| crystal | theory | remark | n-type Schottky barrier [eV] |
|---|---|---|---|
| ML BiOI/Pd(111) | ML-r2SCAN+rVV10 with HSE06 band edges | this method failed a lab check | -0.2 |
| ML HfS₂/Nb(110) | ML-r2SCAN+rVV10 with HSE06 band edges | this method failed a lab check | 0.4 |